According to ML-DFT-r2SCAN, AgBS2 [No. 33] has a hole mass of 1.19 m_e.